Approximate values: calculated results with some random noise added.

Going by approximate HSE06 + spin-orbit coupling, the conduction band offset (In₀.₅₆₂₅Al₀.₄₃₇₅As relative to In₀.₈₁₂₅Ga₀.₁₈₇₅P) for the Ga₀.₁₈₇₅In₀.₈₁₂₅P–Al₀.₄₃₇₅In₀.₅₆₂₅As heterointerface grown on InP(001) should be about 0.04 eV.
In the case of the In₀.₆₈₇₅Al₀.₃₁₂₅As₀.₇₅P₀.₂₅–In₀.₃₇₅Al₀.₃₁₂₅Ga₀.₃₁₂₅As heterointerface grown on InP(001), the conduction band offset (In₀.₃₇₅Al₀.₃₁₂₅Ga₀.₃₁₂₅As relative to In₀.₆₈₇₅Al₀.₃₁₂₅As₀.₇₅P₀.₂₅) from approximate HSE06 + spin-orbit coupling is about 0.07 eV.
As for Ge/Al0.9375Ga0.0625As on GaAs(110) (remark: this method failed a lab check: barrier for electrons), the conduction band offset (Al₀.₉₃₇₅Ga₀.₀₆₂₅As relative to Ge) with approximate HSE06 + spin-orbit coupling comes out at about -0.09 eV.
With approximate dielectric-dependent hybrid + spin-orbit coupling, the conduction band offset (β-Al₀.₅In₀.₂₅Ga₁.₂₅O₃ relative to β-Ga₂O₃) for β-Ga2O3/β-Al0.5In0.25Ga1.25O3 on β-Al0.25Ga1.75O3(010) is 0.38 eV.
The approximate HSE06 + spin-orbit coupling number for the conduction band offset (In₀.₁₂₅Al₀.₈₇₅As relative to Ge) of Ge/In0.125Al0.875As on Ge(110) (remark: this method failed a lab check: barrier for electrons) is -0.09 eV.
The value we adopt for the approximate dielectric-dependent hybrid + spin-orbit coupling conduction band offset (PbZr₀.₅Hf₀.₅O₃ relative to PbHf₀.₇₅Sn₀.₂₅O₃) of the PbSn₀.₂₅Hf₀.₇₅O₃–PbHf₀.₅Zr₀.₅O₃ heterointerface grown on BaZrO₃(001) (remark: this method failed a lab check: barrier for electrons) is about 0.1 eV.
For NaTaO3/KNbO3 on NaTaO3(001) (remark: this method failed a lab check: barrier for electrons), the conduction band offset (KNbO₃ relative to NaTaO₃) at the approximate dielectric-dependent hybrid + spin-orbit coupling level of theory is about -1.28 eV.
Here the conduction band offset (AlN relative to Al₀.₈₇₅Ga₀.₁₂₅N) for Al0.875Ga0.125N/AlN on AlN(10−10) is given by approximate HSE06 + spin-orbit coupling as 0.11 eV.
Within the approximate HSE06 + spin-orbit coupling approximation, the conduction band offset (Al₀.₁₂₅Ga₀.₈₇₅P relative to AlP) for the AlP–Ga₀.₈₇₅Al₀.₁₂₅P heterointerface grown on AlP(001) takes the value 0.32 eV.
With exchange and correlation described by approximate dielectric-dependent hybrid + spin-orbit coupling, the conduction band offset (Ba₀.₅Sr₀.₅HfO₃ relative to KNbO₃) for the KNbO₃–Sr₀.₅Ba₀.₅HfO₃ heterointerface grown on BaSn₀.₅Ti₀.₅O₃(001) (remark: this method failed a lab check: barrier for electrons) is about 3.00 eV.
Within the approximate HSE06 + spin-orbit coupling approximation, the conduction band offset (Al₀.₆₈₇₅Ga₀.₃₁₂₅Sb relative to InAs) for the InAs–Ga₀.₃₁₂₅Al₀.₆₈₇₅Sb heterointerface grown on GaSb(001) takes the value 1.17 eV.
The value we adopt for the approximate HSE06 + spin-orbit coupling conduction band offset (GaAs relative to AlAs₀.₆₈₇₅P₀.₃₁₂₅) of the AlP₀.₃₁₂₅As₀.₆₈₇₅–GaAs heterointerface grown on GaAs(001) is 0.1 eV.
Approximate HSE06 + spin-orbit coupling | Cd0.5Mg0.5Te/InSb on InSb(110) (remark: this method failed a lab check: barrier for electrons) | conduction band offset (InSb relative to Cd₀.₅Mg₀.₅Te) | about -1.0 eV
Applied to the GaSb–GaSb₀.₅₆₂₅As₀.₄₃₇₅ heterointerface grown on GaSb(001), approximate HSE06 + spin-orbit coupling gives the conduction band offset (GaAs₀.₄₃₇₅Sb₀.₅₆₂₅ relative to GaSb) as -0.33 eV.
For Al0.4375Ga0.5625Sb/In0.3125Al0.6875As0.25Sb0.75 on InAs(001), the conduction band offset (In₀.₃₁₂₅Al₀.₆₈₇₅As₀.₂₅Sb₀.₇₅ relative to Al₀.₄₃₇₅Ga₀.₅₆₂₅Sb) at the approximate HSE06 + spin-orbit coupling level of theory is 0.0 eV.
Note that the approximate HSE06 + spin-orbit coupling conduction band offset (In₀.₈₁₂₅Al₀.₁₈₇₅As₀.₈₁₂₅Sb₀.₁₈₇₅ relative to In₀.₆₈₇₅Al₀.₃₁₂₅As₀.₆₈₇₅Sb₀.₃₁₂₅) for the In₀.₆₈₇₅Al₀.₃₁₂₅As₀.₆₈₇₅Sb₀.₃₁₂₅–In₀.₈₁₂₅Al₀.₁₈₇₅As₀.₈₁₂₅Sb₀.₁₈₇₅ heterointerface grown on InAs(001) is about -0.3 eV.
Estimated conduction band offset (GaSb relative to In₀.₆₈₇₅Ga₀.₃₁₂₅As₀.₆₂₅Sb₀.₃₇₅) for the In₀.₆₈₇₅Ga₀.₃₁₂₅As₀.₆₂₅Sb₀.₃₇₅–GaSb heterointerface grown on InAs(001) (approximate HSE06 + spin-orbit coupling): about 0.89 eV.
